This document contains no calculations or measurements, only machine-learned estimates of what each named method would give. Some random noise has been added.

ML-r2SCAN puts the interface segregation energy for a single Ta interstitial at the plane of contact between Pt3Si and Ge(001) (remark: an idealized interface) at about -3.5 eV.
ML-HSE06 puts the binding energy (cost of moving the two defects far apart, all species neutral) for Ru substituting for Ge and Na substituting for Ge on neighbouring sites in germanium at 1.3 eV.
The ML-HSE06 data give the attachment energy (one extra neutral interstitial joining a neutral cluster, positive if bound) for the complex formed when an extra vanadium atom between lattice sites joins a vacancy with four Ga on neighbouring lattice sites in Si (Fd-3m) as 1.9 eV.
In the ML-r2SCAN+rVV10 description of the Cr(110)/La2O3(0001) (A-type sesquioxide structure) interface with 4.7e14 atoms/cm² of Cl (remark: this method failed a lab check: a work of adhesion's change between two substrates), the work of separation after relaxation is 0.66 J/m².
Density functional theory with ML-HSE06 puts the binding energy (drop in energy from two distant neutral defects to one neutral pair) for a complex of substitutional Si on the O site and Si occupying one O site at nearest-neighbour separation in cuprite Cu2O at about -0.29 eV.
